A fitted model's guesses for known or invented materials

According to ML-r²SCAN+rVV10, BaSb₂F₈ [C2/m] (remark: without LO-TO splitting) has a maximum zone-center phonon frequency (no LO-TO splitting) of 526 cm⁻¹. At the ML-r²SCAN with HSE06 band edges level, an Ag monovacancy in V₂MgAg₂NiO₈ [P-3] (remark: further charges may be stable) shows a (0/−1) charge transition level above the VBM of 0.81 eV. At the ML-r²SCAN+rVV10 level, BaSrS [R3m] shows a formation energy from the elements of -1.56 eV per atom. According to an ML model of the study of a defect (r²SCAN, against HSE06's band edges, with one trapped carrier's self-interaction removed), antisite Ba on the Cs sublattice in BaCs₂O₂ [Pmn2₁] (remark: further charges may be stable) has a ΔE_f of the defect at midgap under optimal growth conditions for its formation of -0.20 eV. At the ML-r2SCAN level, Ni₂SeO₄F₂ [C2/c] shows a static dielectric constant of 6.7. At the ML-r²SCAN with HSE06 band edges level, Er on Mg's site in MgBe2S3 [Cc] (remark: further charges may be stable; 4f levels left out) shows a (+1/0) charge transition level above the VBM of 3.56 eV. At the ML-r2SCAN level, amorphous Si₀.₈₆Ta₀.₁₄O₁.₃₆N₀.₄₈ (remark: a learned potential made the glass) shows a per-atom formation energy of -2.32 eV per atom. According to ML-r²SCAN+rVV10, C₂H₃RbS₄O₄ [Pm] has a predicted bandgap energy of 3.01 eV. According to ML-r²SCAN with HSE06 band edges, As on O's site in YMgTe2O7 [Ama2] (in the growth that favours it most) (remark: further charges may be stable) has a defect formation energy E^f for a mid-gap Fermi level of 5.16 eV. At the ML-r²SCAN+rVV10 with HSE06 band edges level, 1L-PtTe₂ contacted by HfN(100) (remark: this method failed a lab check) shows an n-SBH of 0.69 eV. At the ML-r²SCAN+rVV10 level, cubic FeSi(100) with a cubic Ir(100) overlayer (remark: this method failed a lab check) shows a work per unit area to separate the interface into two free surfaces of 5.46 J m⁻². At the ML model of the study of adsorption in HSE06 (starting from r²SCAN+rVV10's structures) level, the (0001) surface plane of ordered Mg₁.₅Zn₄.₅In₂S₉ [P-31m] shows a HSE06 ΔE_ads(C) of 4.80 eV.